Surrogate-model predictions for materials that may not exist:

ML-r²SCAN+rVV10 run on Ir(111) on TiC(001) (rock salt structure) (remark: this method failed a lab check) finished: work of separation = 3.6 J/m²
ML-r²SCAN run on GaCoO3 (C2/m) finished: bulk modulus = 199 GPa
ML-r²SCAN+rVV10 run on amorphous strontium silicon oxynitride (Si/(Sr+Si) = 0.31, N/(N+O) = 0.09) (remark: a learned potential made the glass) finished: density = 4.1 g/cm³
ML-HSE06 run on (110)-oriented FeBaF4 surface (Cmc21), from the bulk band edges finished: ionization energy = 4.3 eV